Estimates for ideal, clean interfaces

## In(110) (I4/mmm) with a ScGe(111) (Cmcm) overlayer
estimated r2SCAN+rVV10 results
separation work: 1.3 J/m²

## P63/mmc Nb2AlC(10-10) on P21/m MoTe2(001)
estimated r2SCAN+rVV10 results
separation work: 1 J/m²

## NbN(100) (Fm-3m) with a HfN(100) (Fm-3m) overlayer
estimated r2SCAN+rVV10 results
separation work: 3.7 J/m²

## SrSi<sub>6</sub>N<sub>8</sub>(110) (Imm2) with a Nb<sub>4</sub>AlC<sub>3</sub>(0001) (P6<sub>3</sub>/mmc) overlayer
estimated r2SCAN+rVV10 results
remark: this method failed a lab check: work of separation
separation work: 3.7 J/m²

## FeRh(100) (Pm-3m) with a V<sub>8</sub>N(110) (P4<sub>2</sub>/mnm) overlayer
estimated r2SCAN+rVV10 results
separation work: 4.9 J/m²

## TaC(100) (Fm-3m) with an Ag(110) (Fm-3m) overlayer
estimated r2SCAN+rVV10 results
separation work: 1.6 J/m²

## Au(111) on HfSi2(111) (C49 structure)
estimated r2SCAN+rVV10 results
remark: this method has passed no lab check, and failed one on pairs that react
ideal work of separation (W<sub>sep</sub>): 2.3 J/m²

## Rh(110) (Fm-3m) with a La(0001) (P6<sub>3</sub>/mmc) overlayer
estimated r2SCAN+rVV10 results
separation work: 4.6 J/m²

## Pr<sub>2</sub>O<sub>2</sub>S(01-11) (P-3m1) with a CaS(100) (Fm-3m) overlayer
estimated r2SCAN+rVV10 results
separation work: 0.8 J/m²

## P-6m2 ZrTe(11-20) on Pm-3n Cr3Si(100)
estimated r2SCAN+rVV10 results
separation work: 2.6 J/m²

## Au(001) on a VSi-terminated A15-structured V<sub>3</sub>Si(001) substrate
estimated r2SCAN+rVV10 results
remark: this method has passed no lab check, and failed one on pairs that react
ideal work of separation (W<sub>sep</sub>): 3.3 J/m²

## BaAgSb(0001) (P6<sub>3</sub>/mmc) with a SrAg<sub>5</sub>(0001) (P6/mmm) overlayer
estimated r2SCAN+rVV10 results
remark: this method failed a lab check: work of separation
separation work: 0.7 J/m²